Neural-network predictions.

We ran ML-r²SCAN+rVV10 with HSE06 band edges on a rhombohedral RbErO2(10-14)/rhombohedral NaErS2(0001) stack (remark: 4f levels left out) and found that its VBO (film relative to the substrate) is -0.43 eV.

When melt-quenched amorphous GaAsSe (atomic ratio Ga:As:Se = 24:19:57) is calculated with ML-r²SCAN+D3 (remark: a learned potential made the glass), the formation energy per atom is -0.35 eV/atom.

We ran ML-r²SCAN on Ca2Cu9Ag in P-6m2 and found that its ρ(300 K) is 6.7 μΩ-cm.

When melt-quenched amorphous Si–Al–Ta–O–N (21 at.% Si, 11.1 at.% Al, 3.6 at.% Ta, 57.9 at.% O and 6.4 at.% N) is calculated with ML-HSE (remark: a learned potential made the glass), the predicted band gap including tail states is 4.44 eV.

When Ce on Li's site in LiCaYMg3N4 in P3m1 (in the growth that favours it most) is calculated with ML-r²SCAN with HSE06 band edges (remark: further charges may be stable), the formation energy ΔEf with the Fermi level at the center of the bandgap is 1.55 eV.

We ran ML-r²SCAN on the (111) surface plane of In4Ga3Ag12Au9 in P-4 and found that its E_vac − EF is 4.39 eV.

When Hf4CuSi4 on Si(111), with segregated Sr is calculated with ML-r²SCAN with HSE06 band edges (remark: this method failed a lab check), the Schottky barrier Φn is 0.32 eV.

We ran ML-r²SCAN+rVV10 with HSE06 band edges on Immm V3B4(001) on I4mm BaSrZr2O6(110) [perovskite (100)] (remark: this method failed a lab check) and found that its Schottky barrier Φn is 1.25 eV.

We ran ML-r²SCAN+rVV10 on R-3m Ba3V2O8(0001) on P-62m TaN(10-10) (remark: this method failed a lab check) and found that its work of separation W_sep is 1.93 J/m².

We ran ML-r²SCAN+rVV10 with HSE06 band edges on the AlF3(10−10) (rhombohedral trifluoride type)/CuZn(110) interface and found that its Schottky barrier Φn is 2.45 eV.

When the (110) surface plane of Ag2ZnSiO3S in Cm is calculated with ML-r²SCAN, the surface energy γ is 0.57 J/m².

We ran ML-r²SCAN on the (110) surface plane of VCo3In2 in P4/mmm and found that its E_vac − EF is 4.56 eV.

We ran ML-HSE on Na3AcSc2Te6 in R-3m and found that its electronic contribution to the dielectric constant is 6.89.

When the (110) surface plane of MnCuAu4 in C2/m is calculated with ML-r²SCAN, the surface energy γ is 1.16 J/m².

We ran ML-r²SCAN+rVV10 on two-layer vanadium (remark: this method failed a lab check) and found that its ideal work of separation is 0.400 J/m².

We ran ML-r²SCAN+rVV10 with HSE06 band edges on substitutional bromine on the selenium site (Br_Se) in AlSiSe3 in P-31m (remark: further charges may be stable) and found that its (0/-) charge transition level above the VBM is 2.06 eV.